Machine-learned estimates follow: all values approximate what the named method would give, and none is a calculation or measurement. Some random noise has been added.

If estimated HSE06 hybrid DFT is used for the Cr–Sn complex (Cr(Ge)–Sn(Ge)) in zinc blende Si0.5Ge0.5 (atomically ordered alloy), the resulting pairing energy for neutral pair from neutral constituents (> 0 is attractive) is 0.3 eV.
For Re on Hf's site next to interstitial Al in HfO2 (Pca21), the estimated HSE06 hybrid DFT binding energy of the complex (isolated defects minus complex) for neutral pair from neutral constituents is 5.2 eV.
Estimated r2SCAN+rVV10 predicts the work of separation for Pd (111) on BaO (001) with 1/2 ML of sulfur between them (remark: this method failed a lab check: a work of adhesion's change between two substrates) to be 0.8 J/m^2.
Question: For Ta (110)/CaF2 (111) with an amount of boron equivalent to 1/4 ML between film and substrate (remark: not checked against measurements), what is the work of separation in estimated r2SCAN meta-GGA? Answer: about 0.5 J/m^2.
Checked the estimated r2SCAN meta-GGA dopant segregation energy (best interface site relative to the semiconductor interior, negative if the interface is preferred) for the Cl_i defect at the interface between YS (relaxed from COD 1539528) and Si (111) (remark: an idealized interface) and got about -4.1 eV.
In this work, the pairing energy (neutral pair from neutral constituents, positive if bound) for the complex formed by interstitial Ni and interstitial vanadium in diamond-cubic Ge (Fd-3m) at the estimated HSE06 hybrid DFT level is 1.02 eV.
System: interstitial Li next to interstitial S in CuAu-I ordered InGaAs2 (P-4m2, an ordered alloy); functional: estimated HSE06 hybrid DFT; complex binding energy for neutral pair from neutral constituents (positive = bound): 0.9 eV.
